Rough figures, taken from calculations and perturbed at random.

The short answer is that the approximate DFT-HSE06 migration energy (Em) for three-dimensional transport for Mn migration by the interstitial mechanism in SiC (F-43m, 3C, charge +2, unpaired electrons: 5) is 2.6 eV.
If you need the migration barrier along [0 1 0] for migration of the Ni interstitial in β-Ga2O3 (C2/m, q=+2, unpaired electrons: 2), approximate DFT-HSE06 gives about 0.3 eV.
For diffusion of Hf-site Zr via Hf vacancies in monoclinic HfO2 (P21/c, q=-4), approximate DFT-r2SCAN gives the migration barrier along [0 0 1] as about 3.35 eV.
The approximate DFT-r2SCAN value of the energy barrier for migration within the (0 0 1) plane for migration of the Zr interstitial in rhombohedral YOF (R-3m, q=+4) (remark: In r2SCAN the search met a form with two or more host atoms on other elements' sites, 3.4 eV under the path's top; The lowest form's or the saddle's largest moves, in the smaller cell and then in HSE06, add up to over 0.8 Å, so HSE06's value is less sure) is about 3.22 eV.
Based on approximate DFT-r2SCAN, the energy barrier for migration within the (0 0 1) plane for Ca migration by the interstitial mechanism in AlN (P63mc, wurtzite, charge +2) is estimated at 1.08 eV.
Property: migration energy (Em) for three-dimensional transport; system: migration of the Pd interstitial in zinc-blende BN (F-43m, q=+2, unpaired electrons: 2) (remark: If the spin changes on the way, to 0 unpaired electrons, the barrier in r2SCAN could be as low as 2.29 eV; In HSE06 the form with 0 unpaired electrons is 0.10 eV lower, and its own barrier is 2.36 eV); approximate DFT-r2SCAN value: about 2.78 eV.
[approximate DFT-r2SCAN] The migration energy (Em) for three-dimensional transport for Mn migration by the interstitial mechanism in BN (F-43m, zinc-blende, charge 0, unpaired electrons: 1) (remark: If the spin changes on the way, to 3 unpaired electrons, the barrier in r2SCAN could be as low as 1.60 eV; If the spin changes on the way, to 3 unpaired electrons, the barrier in HSE06 could be as low as 1.38 eV) is about 2.0 eV.
For a system consisting of migration of the Mg interstitial in α-quartz SiO2 (P3221, q=+2), the approximate DFT-r2SCAN migration barrier along [0 0 1] is about 0.11 eV.
[approximate DFT-r2SCAN] The migration barrier along [1 0 0] for migration of the Cr interstitial in rutile GeO2 (P42/mnm, q=+3, unpaired electrons: 3) is 2.04 eV.
Approximate DFT-HSE06 puts the migration barrier along [0 0 1] for Sn migration by the interstitial mechanism in Si2N2O (Cmc21, orthorhombic, charge +2) at about 0.70 eV.
Our approximate DFT-HSE06 estimate of the energy barrier for migration within the (0 0 1) plane for migration of the Hf interstitial in 4H-SiC (P63mc, q=+4) is 2.2 eV.
Note that the approximate DFT-r2SCAN migration energy (Em) for three-dimensional transport for H migration by the interstitial mechanism in NiSi2 (Fm-3m, fluorite-type) (remark: The final single points moved r2SCAN's barrier by +0.24 eV, so it depends on the k-points, or on which electronic state a run finds) is about 0.31 eV.
What does approximate DFT-r2SCAN give for the migration energy (Em) for three-dimensional transport of Sn migration by the vacancy mechanism in Si (Fd-3m, diamond-cubic, on Si's site, paired with a vacancy of Si, charge -1, unpaired electrons: 1)? 1.66 eV.
The approximate DFT-r2SCAN data give the migration energy (Em) for three-dimensional transport for migration of the Sn interstitial in tetragonal SrTiO3 (I4/mcm, q=+4) as 1.93 eV.
In the approximate DFT-HSE06 description of migration of the N interstitial in tetragonal SrTiO3 (I4/mcm, q=+3), the energy barrier for migration within the (0 0 1) plane is 0.64 eV.
Question: For migration of the Fe interstitial in rutile GeO2 (P42/mnm, q=+3, unpaired electrons: 1) (remark: By the program's test, r2SCAN's top is a crossing of two electronic states, and not a smooth saddle; If the spin changes on the way, to 3 unpaired electrons, the barrier in r2SCAN in the smaller cell could be as low as 1.03 eV; If the spin changes on the way, to 5 unpaired electrons, the barrier in r2SCAN could be as low as 0.42 eV; In HSE06 the form with 5 unpaired electrons is 0.19 eV lower, and its own barrier is 0.32 eV), what is the migration barrier along [0 0 1] in approximate DFT-r2SCAN? Answer: 1.4 eV.
